Estimates, from a fitted model

# ML-estimated work function Φ [eV]; ML-estimated characteristic Debye temperature [K]; ML-estimated volume per atom V₀ [Å³]; ML-estimated temperature of fusion [kelvin]; ML-estimated ΔH_f [eV/atom]
AlBaFSe, 3.24 260 23 1353 -2.41
C2Pd, 4.64 400 11.0 1383 0.34
CCl3H6HfN, 4.96 220 14.0 563 -0.86
La0.1Sr0.9B6, 2.94 800 10.6 2736 -0.47
Ga3V5, 4.44 420 14.2 1597 -0.26
Sc0.96Gd0.04B5.87, 4.95 790 9.2 2516 -0.43
Fe0.7Ru0.3 (Im-3m), 4.69 460 12.5 1698 0.05
Hf0.9Ti0.1 (P63/mmc), 4.02 230 22 2160 -0.06
Mg0.15Be0.85O, 4.98 1100 7.5 2115 -3.11
La0.1Sr0.9MnO3, 5.08 510 11.7 1867 -2.61
SnH5CBr0.9F2.1N2, 5.04 200 13.1 459 -0.77
LaPd0.0672Ni0.7728Bi2.04, 3.91 190 26 1342 -0.68
Sr5Ge4, 2.38 240 30 1415 -0.64
Al6Dy (Pm-3m), 4.11 420 18.9 1370 -0.27
Nd0.05Tb0.95, 2.98 170 32 1500 -0.06
B6Rh, 5.29 800 7.8 1873 -0.15
In3Ru2, 4.28 280 18.3 1392 -0.11
Y4Hf3H4C5, 3.20 450 13.2 2241 -0.78
Ba0.45Sr0.55TiO3, 4.31 470 12.3 2033 -3.45
CsFe1.94Os0.06As2 (I4/mmm), 1.42 250 23 1365 -0.39
Ba0.6Ca2.4PbO, 2.86 290 25 1731 -1.70
CoO4Tm2, 3.90 400 12.6 2225 -3.17
Ba2Te1.1Se0.9, 3.62 180 39 1952 -2.17
BaBr6, 5.23 120 35 488 -1.11
Fe2Se3, 5.06 210 18.2 1050 -0.35
Sr3CaGe2, 2.73 250 32 1459 -0.62
Ni8Rh, 4.92 440 11.3 1691 -0.03
CuCOI, 4.59 160 22 723 -0.45
Zn2Tl2Te5 (P-3m1), 5.15 150 31 821 -0.32
WZr2, 3.52 220 21 2078 -0.04
O4Si3, 4.47 600 12.7 1208 -2.65